compound; space group; case; theory; remark; result
β-Ga2O3(100) with a Hf5Ga3 overlayer; -; -; ML-r²SCAN with HSE06 band edges; this method failed a lab check; Schottky barrier height for electrons 0.05 eV
Al1 Li1 Ni1 Zr1(110); F-43m, cubic; -; an ML model of the study of adsorption in HSE06+D4 (starting from r²SCAN's structures); -; E_ads(O) from HSE06+D4 -2.84 eV
amorphous SiO2/HfO2 gate stack with 50% C–50% Ca oxide dipole layer; -; -; ML-r2SCAN; "a learned potential made the glass; this method failed a lab check; the HfO2 is largely crystalline"; shift in threshold voltage -0.766 V
R-3m HgIn(01-12) on Pnma CuSbS2(001); -; -; ML-r²SCAN+rVV10; this method failed a lab check; work of separation (WoS) 0.63 J m⁻²
amorphous 49.3Al2O3-31.3SiO2-19.4HfO2 (mol%); -; -; ML-r²SCAN+rVV10; a learned potential made the glass; elastic modulus (E) 133 GPa
Y3Ge4Sn4; C2/m; -; ML-r2SCAN; -; electron-phonon resistivity at 300 K 47 μΩ cm
a-Ta0.41Y0.34Al0.25O1.77N0.093; -; -; ML-r2SCAN; a learned potential made the glass; total dielectric constant (electronic + ionic) 17.2
Ag2 Co1 Cu1; Pmmn, orthorhombic; -; ML-r2SCAN; -; formation enthalpy 0.21 eV atom⁻¹
In1 Na5 Te3; Pnma, orthorhombic; Va_Te center, growth conditions most conducive to defect formation; ML-r²SCAN+rVV10 with HSE06 band edges; further charges may be stable; formation energy ΔE_f with the Fermi level at the center of the bandgap 1.81 eV
Zn4AlAg3; P2/m; -; ML-r²SCAN+rVV10; -; incompressibility 102 GPa
V2NiSn3Se23S4; C2/m; at 300 K; ML-r²SCAN+rVV10; -; lattice thermal conductivity without isotope scattering 1.39 W/(m·K)
Ni; P63/mmc, hexagonal; dilute Pd dopant; ML-r2SCAN; -; heat of solution with respect to the pure elemental solute 0.26 eV